Si4GaN2 in R-3m, (10-11) surface plane
functional: ML-RPBE
adsorption energy of N by RPBE: -0.17 eV

InAlAs (In fraction 0.75)/GaSb heterojunction on In0.75Al0.25As(001)
functional: ML-HSE06+SOC
remark: this method failed a lab check
electron barrier from the first layer into the second: 0.69 eV

In2MoO6 in P4_2/mnm, point defect Cr_In
functional: ML-r²SCAN with HSE06 band edges
remark: further charges may be stable
transition level above valence band (0/-1): 2.48 eV

La6Zn4Fe8Pd10Pt5 in C2/m
functional: ML-r²SCAN
formation energy: -0.57 eV/atom

boron subarsenide (B6As), point defect Se_As, in the growth that favours it most
functional: ML-r²SCAN with HSE06 band edges
remark: further charges may be stable
formation energy with Fermi level in mid gap: 0.69 eV

C14H18O7 in P2_1
functional: ML-r²SCAN+rVV10
hole mass: 12.6 m_e

film of Ta3Au on ZrO2
functional: ML-r²SCAN
remark: a learned potential made the glass; this method failed a lab check
effective work function: 3.99 eV

MnNi3Pd2 in Cmmm, (101) surface
functional: an ML model of the study of adsorption in HSE06 (starting from r²SCAN's structures)
adsorption energy of F by HSE06: -0.53 eV

Ir on ZnO(0001)
functional: ML-r²SCAN
interface energy: 2.38 J/m²

HoN(100) on CaSc2O4(001)
functional: ML-r²SCAN+rVV10 with HSE06 band edges
remark: 4f levels left out
valence offset (film less substrate): 2.50 eV

ScSb in contact with c-BN(001)
functional: ML-r²SCAN with HSE06 band edges
remark: this method failed a lab check
electron barrier: 3.39 eV

SrMg2ReC2N6 in Pmn2_1
functional: ML-r²SCAN
mean electron effective mass: 3.6 m_e